This document contains no calculations or measurements, only machine-learned estimates of what each named method would give. Some random noise has been added.

[ML-HSE] The binding energy (positive means attraction) for neutral defects for Co on Ge's site next to interstitial Ag in diamond-cubic Ge (Fd-3m) is 1.49 eV.
For reference, the ML-HSE binding energy (positive if they attract) (between neutral defects) for Mg_Si–Mg_Si in Si-I is 1.5 eV.
Note that the ML-HSE complex binding energy (positive if bound) for neutral defects for the Al–Mn complex (Al_Si–Mn_i) in zinc-blende SiGe (ordered mixed crystal) is about 1.6 eV.
The short answer is that the ML-r²SCAN relaxed separation work for rutile-type TiO$_2$(100) covered first with 2.5 atoms of boron per square nanometre and then with Ir(001) (remark: not checked against measurements) is 0.4 J/m2.
For tin occupying one Si site at the junction of NiGa (CsCl type) and SiGe(110) (remark: an idealized interface), the interface segregation energy (lowest-energy interface site minus semiconductor bulk site) expected from ML-r²SCAN is -0.3 eV.
Modelling Nb(110) bonded to B-terminated Ta$_2$B(001) with a sheet density of 1.0e15 boron atoms per cm² in between (remark: this method has passed no lab check, and failed one on pairs that react) with ML-r2SCAN+rVV10, one finds that the film-substrate work of separation (including relaxation, with the impurity remaining on the surface where it is more stable) is 5.1 J/m2.
The entry for the Auᵢ-Nbᵢ associate in 2H-WSe₂ records the ML-HSE E_bind for neutral pair from neutral constituents (positive = bound) as 1.0 eV.
If you need the association energy for neutral pair from neutral constituents (energy cost of separating the pair) for a vacancy of O next to Mo on Ti's site in tetragonal SrTiO3 (I4/mcm), ML-HSE gives 1.8 eV.
In the case of a substitutional Y impurity at the Zn site complexed with the Ru interstitial in zinc-blende ZnTe, the binding energy (neutral defects, > 0 is attractive) from ML-HSE is 0.87 eV.
For an interface between ZrGe$_2$ and Ge(110) containing a single nitrogen atom replacing Ge (remark: an idealized interface), ML-r²SCAN gives the solute segregation energy (energy with the dopant at its preferred interface site less that with it in the semiconductor) as about -2.1 eV.
The ML-HSE value of the binding energy (positive if bound) for neutral pair from neutral constituents for the Mo_Al-Ta_La associate in rhombohedral perovskite LaAlO3 is 0.3 eV.
